Properties predicted by machine learning for materials that may not exist (not calculations).

ML-HSE06 + spin-orbit coupling gives the In0.3125Ga0.6875As0.125Sb0.875–InSb heterointerface grown on GaSb(001) an estimated energy gap of InSb of 0.132 eV.

ML-r2SCAN gives Y4N2Te2Se in P61 a ⟨ħω_LO⟩ of 37.2 meV.